Estimated by a model fitted to DFT

[ML-HSE06] bulk hexagonal BN, S_N-Cu_i complex: association energy for S_N(+1) + Cu_i(-1) → S_N–Cu_i(0) = 2.32 eV
[estimated HSE06] crystalline InGaZnO4, with Ga and Zn ordered in rows, Ba_Ga-Ge_In pair: association energy for Ba_Ga(+1) + Ge_In(+1) → Ba_Ga–Ge_In(+2) = 0.28 eV
[ML-HSE06] β-Si3N4 [P63/m], Ca_Si-Ge_Si pair (remark: shallow levels aren't counted): (+1/0) level measured from the valence band maximum = 0.38 eV
[ML-predicted r2SCAN] Rh [Fm-3m], Ge hopping via vacancies, fcc, on Rh's site, paired with a vacancy of Rh: migration barrier = 1.54 eV
[ML-HSE06] rhombohedral LaAlO3, Cd at a site normally held by Al and the F-on-O substitution side by side: binding energy (positive if they attract) (Fermi level at mid-gap) = 0.46 eV
[surrogate r2SCAN] TiN, Re_N–V_N pair, rock-salt: migration barrier = 3.75 eV
[ML-HSE06] rutile GeO2, first-neighbour pair formed by the O monovacancy and a single Sn atom replacing Ge: energy gain upon Sn_Ge(0) + v_O(0) → Sn_Ge–v_O(0) = 0.87 eV
[estimated HSE06] α-Al2O3, substitutional Be on the Al sublattice next to Mn on the Al site (remark: shallow levels aren't counted): position of the +3/+2 level above the VBM = 0.05 eV
[ML-HSE06] ferroelectric orthorhombic HfO2, Ta at a site normally held by Hf paired with substitutional Fe on the Hf site at nearest-neighbour distance: pair binding energy at total charge -3 = -0.13 eV
[ML-predicted HSE06] hafnon (HfSiO4), F on O's site next to Si on Hf's site: binding energy (positive if they attract) (F_O(+1) + Si_Hf(0) → F_O–Si_Hf(+1)) = 0.69 eV
[ML-estimated HSE06] alpha-quartz SiO2 [P3221], Be on Si's site next to a vacancy of O (remark: shallow levels aren't counted): 0/-1 thermodynamic level (from VBM) = 4.52 eV
[estimated r2SCAN] Cu2O, Pt interstitial, q = +2, cuprite: diffusion barrier = 1.17 eV